Calculated results with some random noise added

crystal & case & method & position of the +3/+2 level above the VBM [eV] \\
\hline
monoclinic HfO2 & Zr_Hf-Cu_i complex & approximate HSE06 & 0.16 \\